{"formula": "AlB16As3N14", "sg": "Cm", "xc": "ML-r²SCAN", "predicted bandgap energy [eV]": 2.03}
{"formula": "YSi2(001) (I41/amd)/SrSe(100) (Fm-3m), lattice match 2", "xc": "ML-r²SCAN+rVV10 with HSE06 band edges", "remark": "this method failed a lab check", "electron Schottky barrier [eV]": 1.47}
{"formula": "Y2SnSe", "sg": "Cmcm", "xc": "ML-r²SCAN", "compression modulus [GPa]": 73}
{"formula": "Fm-3m Au(110) on P63/mmc Ru(10-10)", "xc": "ML-r²SCAN+rVV10", "remark": "this method failed a lab check", "ideal work of separation (W_sep) [J/m^2]": 3.52}